However they are worded, all statements below give machine-learned estimates of the named method's results, not calculations or measurements. Some random noise has been added.

The ML-r2SCAN+rVV10 result for the work of adhesion (energy per area to part the interface into relaxed surfaces, leaving the impurity where the energy is lower) of the CuAu(101)/Zr-ended ZrB2(0001) (aluminium diboride structure) stack with F at 3.8 atoms per nm² between the layers (remark: this method has passed no lab check, and failed one on pairs that react) is 2.0 J/m2.
With ML-r2SCAN+rVV10, the relaxed adhesion energy (work per area to split the interface, minimized over which surface keeps the impurity) for BaO-ended cubic perovskite-type BaZrO3(001) coated with Cu(111), with C at 0.70 monolayer coverage at the boundary (remark: this method failed a lab check: a work of adhesion's change between two substrates) is 0.73 J/m2.
The relaxed work of separation (impurity left on the energetically preferred surface) for the interface between Sb(0001) and Re-ended ReB2(0001) (rhenium diboride structure) containing 6.0 atoms of B per square nanometre (remark: not checked against measurements), according to ML-r2SCAN, is 1.8 J/m².
Applied to rock salt-type TiN(110) covered first with an amount of S equivalent to 2/3 ML and then with K(110) (remark: not checked against measurements), ML-r2SCAN gives the relaxed work of separation as 1.2 J/m².
If ML-r2SCAN+rVV10 is used for a layer of Pt(001) on a substrate of monoclinic tungsten trioxide-type WO3(001) with a sheet density of 8.3e14 N atoms per cm² sandwiched between them (remark: this method failed a lab check: a work of adhesion's change between two substrates), the resulting relaxed film-substrate work of separation is 0.35 J/m2.
This section concerns an overlayer of Sn(100) on Nb2O5(111) (B-type pentoxide structure) with Zr at 6.0 atoms per nm² at the buried interface (remark: this method failed a lab check: a work of adhesion's change between two substrates), whose relaxed work of separation (impurity left on the energetically preferred surface) in ML-r2SCAN+rVV10 is 1.3 J/m2.
The entry for Au(111) on ReO3(110) (rhenium trioxide structure) with Zr at a dose of 3.8e14 cm^-2 trapped beneath the film (remark: not checked against measurements) records the ML-r2SCAN work of separation as about 1.2 J/m2.
The ML-r2SCAN result for the relaxed adhesion energy (work per area to split the interface, minimized over which surface keeps the impurity) of Ag(001)/WO2(111) (tugarinovite structure) with 9.1 atoms/nm² of H between film and substrate (remark: not checked against measurements) is about 0.79 J/m2.
ML-r2SCAN | Au(111) on BeO(11-20) (wurtzite structure) with 2.0e14 atoms/cm² of B trapped beneath the film (remark: not checked against measurements) | relaxed adhesion energy (work per area to split the interface, minimized over which surface keeps the impurity) | 0.09 J/m2
Estimated separation energy per unit area (after relaxation, impurity kept on the side that minimizes the energy) for the Ag(111)/ZrO2-ended cubic perovskite-type BaZrO3(001) stack with 4.5 atoms/nm² of C between the layers (remark: this method failed a lab check: a work of adhesion's change between two substrates) (ML-r2SCAN+rVV10): 0.8 J/m².
What does ML-r2SCAN+rVV10 give for the relaxed film-substrate work of separation of Sb(0001) on B-ended aluminium diboride-type ScB2(11-21) with P at 5.7 atoms per nm² where the two meet (remark: this method has passed no lab check, and failed one on pairs that react)? 0.39 J/m2.
Estimated relaxed separation work for the In(101)/Co2Si-type Ni2Si(210) interface with Cl at 12.1 atoms per nm² (remark: not checked against measurements) (ML-r2SCAN): about 0.39 J/m2.
The ML-r2SCAN relaxed adhesion energy (work per area to split the interface, minimized over which surface keeps the impurity) for the interface between TiN(001) and Mo-ended Mo2B(001) (CuAl2 structure) containing C at an areal density of 6.5 nm^-2 (remark: not checked against measurements) is 0.9 J/m2.
Modelling an interface holding N at 0.62 monolayer coverage between Ta(110) and YOF(0001) (rhombohedral oxyfluoride structure) (remark: this method failed a lab check: a work of adhesion's change between two substrates) with ML-r2SCAN+rVV10, one finds that the relaxed work of separation (impurity left on the energetically preferred surface) is about 0.69 J/m².
The ML-r2SCAN+rVV10 prediction for the relaxed adhesion energy (work per area to split the interface, minimized over which surface keeps the impurity) of the Pd(111)/Ta2C(01-12) (anti-CdI2 structure) boundary decorated with 0.43 ML of Zr (remark: this method has passed no lab check, and failed one on pairs that react) is 3.92 J/m2.
